crystal; space group; system; method; remark; result
monoclinic InRb₃S₃; C2/m; sulfur vacancy, growth conditions most conducive to defect formation; ML-r²SCAN with HSE06 band edges; further charges may be stable; defect formation energy at mid-gap 0.78 eV
cubic K₂Te; Fm-3m; strontium on the potassium site; ML-HSE; further charges may be stable; ε(+1/0) − E_v 2.91 eV
trigonal AlY₂Cs₃F₁₂; P3₁; -; ML-r²SCAN; -; formation enthalpy -3.86 eV/atom
solid solution of hydrogen in tantalum at a temperature of 450 K; -; -; ML-r²SCAN; -; free energy change per solute atom on segregation from the bulk to grain boundaries -0.63 eV
Nd2GdNb3O12; C2/c; -; ML-r²SCAN, with HSE06's ε∞; -; total (electronic + ionic) dielectric constant 18.9
monoclinic Ga₃Al₄NaGe₃O₁₆; Cc; absolute temperature 300 K; ML-r²SCAN; -; monoisotopic lattice thermal conductivity 6.0 W m⁻¹ K⁻¹
melt-quenched amorphous S₀.₇₁Ga₀.₁₉As₀.₁; -; -; an ML model of a learned potential; -; density ρ 2.77 g/cm³
monoclinic Sb₂SiS₅ (3 1 -1); C2/c; -; ML-r²SCAN+rVV10; -; surface energy γ 0.21 J/m^2